Machine-learning estimates, not calculations

[ML-r2SCAN+rVV10] TaB(001) on Zr2Si(101): work of separation = 4.5 J/m²
[ML-r2SCAN+rVV10] CaPtF6(01-12) on InN(10-10): work of separation = 1 J/m²
[ML-r2SCAN+rVV10] V3Ge(100) on ZrCoBi(110) (remark: this method failed a lab check: work of separation): work of separation = 2.7 J/m²
[ML-r2SCAN+rVV10] Ac(100) on YNiBi(100) (remark: this method failed a lab check: work of separation): work of separation = 1.8 J/m²
[ML-r2SCAN+rVV10] PdHg(101) on HfSi2(010): work of separation = 2.7 J/m²
[ML-r2SCAN+rVV10] V(110) on YGe(010): work of separation = 3.5 J/m²
[ML-r2SCAN+rVV10] Pt2Si(101) on CaSe(100) (remark: this method failed a lab check: work of separation): work of separation = 1 J/m²
[ML-r2SCAN+rVV10] Lu(10-10) on BaGeO3(001) (remark: this method failed a lab check: work of separation): work of separation = 1.5 J/m²
[ML-r2SCAN+rVV10] Ni(001) deposited on PdSi(111) (MnP type) (remark: this method has passed no lab check, and failed one on pairs that react): work of separation = 4.2 J/m²
[ML-r2SCAN+rVV10] cubic GaN(100) on ZnTe(110): work of separation = 1.8 J/m²
[ML-r2SCAN+rVV10] Ag(110) on Al(100): work of separation = 2.1 J/m²
[ML-r2SCAN+rVV10] Fm-3m SrS(100) on R-3 Ba2BiSbO6(01-12): work of separation = 0.7 J/m²